Neural-network predictions for materials that may not exist (not calculations)

ML-DFT (r2SCAN) run on Fe14AlGe (space group Pm-3m), (211) face finished: work function = 4.2 eV
ML-DFT (r2SCAN) run on BaYPt4 (space group R-3m), (10-11) face finished: work function = 2.7 eV
ML-DFT (r2SCAN) run on Sc6SiPd5 (space group Pmmm), (122) face finished: work function = 3.6 eV
ML-DFT (r2SCAN) run on Zr8N (space group P2/m), (20-1) face finished: work function = 3.9 eV
ML-DFT (r2SCAN) run on Fe3S2B2 (space group P2/m), (100) surface finished: work function = 5.1 eV
ML-r2SCAN+rVV10 run on HgGe2Sb2 (space group R-3m), (01-15) face finished: work function = 4.5 eV
ML-DFT (r2SCAN) run on TiV2Al3 (space group Cmmm), (131) face finished: work function = 4.4 eV
ML-DFT (LDA) run on ScAu2Ga (space group Fm-3m), (331) face finished: work function = 4.5 eV